Machine-learning estimates, not calculations

Calculations on cubic TiC(100)/tetragonal PbClF(001) with surrogate r2SCAN+rVV10 (remark: this method failed a lab check: work of separation) yield an interfacial work of separation of 0.35 J/m^2. Calculations on rock-salt TbAs(100)/α-Ta(110) with surrogate r2SCAN+rVV10 yield an interfacial work of separation of 2.63 J/m^2. Calculations on orthorhombic CsPbBr₃(010)/wurtzite-derived Zn₂PN₃(100) with surrogate r2SCAN+rVV10 yield an interfacial work of separation of 0.75 J/m^2. Calculations on rhombohedral Ba₂NF(011̄2)/cubic CsPbF₃(110) with surrogate r2SCAN+rVV10 yield an interfacial work of separation of 0.31 J/m^2. With surrogate r2SCAN+rVV10, we obtain for rhombohedral CsICl₂(123̄2)/hexagonal PbI₂(0001) an interfacial work of separation of 0.15 J/m^2. With surrogate r2SCAN+rVV10, we obtain for cubic CeO₂(110)/cubic Ge(110) an interfacial work of separation of 1.6 J/m^2. With surrogate r2SCAN+rVV10, we obtain for F-43m ZnS(110) on F-43m ZnTe(110) an interfacial work of separation of 0.2 J/m^2. Calculations on Pm-3m LaZn(110) on Ama2 Sr2GeSe4(010) with surrogate r2SCAN+rVV10 (remark: this method failed a lab check: work of separation) yield an interfacial work of separation of 1.23 J/m^2. Calculations on cubic LaCd(110)/fcc Pt(100) with surrogate r2SCAN+rVV10 yield an interfacial work of separation of 4.49 J/m^2. Calculations on P63/mmc PtSn(10-10) on I-42d ZnCN2(110) with surrogate r2SCAN+rVV10 (remark: this method failed a lab check: work of separation) yield an interfacial work of separation of 0.53 J/m^2. With surrogate r2SCAN+rVV10, we obtain for P-6m2 LiPd(10-10) on Pmc21 ScAlN2(110) [wurtzite (10-10)] (remark: this method failed a lab check: work of separation) an interfacial work of separation of 2.29 J/m^2. With surrogate r2SCAN+rVV10, we obtain for fluorite-type PrH₂(111)/hexagonal Ti₂AlC(0001) an interfacial work of separation of 2.32 J/m^2. With surrogate r2SCAN+rVV10, we obtain for cubic Fe₄N(110)/orthorhombic Pd₃Te₂(010) an interfacial work of separation of 3.25 J/m^2. With surrogate r2SCAN+rVV10, we obtain for Fdd2 PtF4(110) on P41212 TeO2(110) an interfacial work of separation of 0.97 J/m^2. With surrogate r2SCAN+rVV10, we obtain for Fm-3m ErAs(100) on P63/mmc PtSn(10-11) an interfacial work of separation of 1.8 J/m^2. With surrogate r2SCAN+rVV10, we obtain for R-3m B13C2(0001) on Pm-3m TiIr3(111) an interfacial work of separation of 5.81 J/m^2. Calculations on the Au(111)–HfSi₂(101) (C49 structure) interface with surrogate r2SCAN+rVV10 (remark: this method has passed no lab check, and failed one on pairs that react) yield an interfacial work of separation of 2.5 J/m^2. Calculations on cubic Xe(110)/tetragonal PbTiO₃(100) with surrogate r2SCAN+rVV10 yield an interfacial work of separation of 0.21 J/m^2. Calculations on zircon-type CaCrO₄(110)/orthorhombic Na₂PtO₂(011) with surrogate r2SCAN+rVV10 yield an interfacial work of separation of 0.66 J/m^2. Calculations on rhombohedral Te₄O₉(0001)/hexagonal WS₂(0001) with surrogate r2SCAN+rVV10 yield an interfacial work of separation of 0.26 J/m^2. Calculations on tetragonal CuGaSe₂(110)/tetragonal BaHI(001) with surrogate r2SCAN+rVV10 yield an interfacial work of separation of 0.18 J/m^2. With surrogate r2SCAN+rVV10, we obtain for rutile RuO₂(100)/cubic LaH₂(111) an interfacial work of separation of 4.43 J/m^2. With surrogate r2SCAN+rVV10, we obtain for hexagonal Nb₄AlC₃(0001)/trigonal CaMg₂N₂(0001) (remark: this method failed a lab check: work of separation) an interfacial work of separation of 1.37 J/m^2. With surrogate r2SCAN+rVV10, we obtain for the Sc(0001)–SrVO₃(110) (cubic perovskite structure) interface (remark: this method has passed no lab check, and failed one on pairs that react) an interfacial work of separation of 3.38 J/m^2.